# Predictions of a model fitted to DFT for materials that may not exist

Compound; Symmetry; Theory; Remark; Highest optical phonon frequency at Γ [cm⁻¹]
rhombohedral GaNiAl2O6; R3; ML-r2SCAN+U; without LO-TO splitting; 719
monoclinic HfMgF6; P2_1/c; ML-r2SCAN; without LO-TO splitting; 655
trigonal Al2InSb3; P3m1; ML-r2SCANh; without LO-TO splitting; 327
trigonal Sc6CoCu5O13; P3m1; ML-r2SCAN+U; without LO-TO splitting; 729
orthorhombic As2CoO7S; Pbcm; ML-r2SCAN+U+rVV10; without LO-TO splitting; 1241
rhombohedral LaCsS2; R-3m; ML-r2SCAN; without LO-TO splitting; 250
rhombohedral LiVO3 (lithium metavanadate); R3c; ML-r2SCAN; without LO-TO splitting; 924
tetragonal Ru2MgO6; P4_2/mnm; ML-r2SCAN; without LO-TO splitting; 760
hexagonal Nb2OsK3O9; P6_3/mmc; ML-r2SCAN; without LO-TO splitting; 877
trigonal NbPaBaO6; P3; ML-r2SCANh; without LO-TO splitting; 760
Cs5YTeP6O18; P4/nmm; ML-r2SCAN; without LO-TO splitting; 1261
trigonal V7Ga8MgO24; P-3m1; ML-r2SCAN+U; without LO-TO splitting; 755
tetragonal CoCsO2; I-42d; ML-r2SCAN+U; without LO-TO splitting; 685
cubic CdSrRb2F6; Fm-3m; ML-r2SCAN; without LO-TO splitting; 477
cubic Ba2MgWO6 (barium magnesium tungstate); Fm-3m; ML-r2SCAN; without LO-TO splitting; 805
monoclinic Cs4TeO5; C2/c; ML-r2SCAN; without LO-TO splitting; 660
triclinic Na2CuN4O12; P-1; ML-r2SCAN; without LO-TO splitting; 1530
WC-type hafnium mononitride; -; ML-r2SCAN; without LO-TO splitting; 529
monoclinic ZnSn2O2Cl2; C2/m; ML-r2SCAN+rVV10; without LO-TO splitting; 582
orthorhombic CdNdCsTe3; Cmcm; ML-r2SCAN; without LO-TO splitting; 163
tetragonal NaGdW2O8 (NGW); I-4; ML-r2SCAN; without LO-TO splitting; 929
orthorhombic SiIr; Pmma; ML-r2SCAN; without LO-TO splitting; 431
monoclinic MnCuP2O8; P2_1/m; ML-r2SCAN+U; without LO-TO splitting; 1182
tetragonal MnRa3O5; I4/m; ML-HSE06; without LO-TO splitting; 707
LiLa2HS3; Immm; ML-r2SCAN; without LO-TO splitting; 1053
orthorhombic Sn2In2KAgS8; Pna2_1; ML-r2SCAN; without LO-TO splitting; 377
monoclinic ZrGaAuO4; Cm; ML-r2SCAN; without LO-TO splitting; 740
triclinic MnLu2ZnO6; P1; ML-r2SCAN+U; without LO-TO splitting; 660
monoclinic Ca2Nb2O7 (calcium pyroniobate); Cc; ML-HSE06; without LO-TO splitting; 908
NbO2F; Pm; ML-r2SCAN; without LO-TO splitting; 963
orthorhombic Th2Cu2Ce5O16; Fddd; ML-r2SCAN+U+rVV10; without LO-TO splitting; 649
orthorhombic CuYBaTe3; Cmcm; ML-r2SCAN+rVV10; without LO-TO splitting; 172